Machine-learning estimates for possibly hypothetical materials (not simulated directly)

crystal & theory & remark & work of separation [J/m²] \\
\hline
Pd (001)/ζ-Fe2N-type Mo2C (110) & ML-r²SCAN+rVV10 & this method failed a lab check & 4.31 \\
Pt (111)/orthorhombic perovskite-type CaTiO3 (100) & ML-r²SCAN+rVV10 & this method failed a lab check & 1.05 \\
Pt (001)/olivine-type BeAl2O4 (101) & ML-r²SCAN+rVV10 & this method failed a lab check & 1.48 \\
Ag (111)/olivine-type BeAl2O4 (100) & ML-r²SCAN+rVV10 & this method failed a lab check & 1.17 \\